Estimates for ideal, clean interfaces

surrogate r2SCAN+rVV10 predicts that Fddd TiGe2(010) on I41/amd Sn(100) has a work of separation W_sep of 1.3 J m-2.

surrogate r2SCAN+rVV10 gives R3̄m RbTmS₂(101̄4) on top of P3̄m1 SrMg₂As₂(0001) a work of separation W_sep of 0.78 J m-2.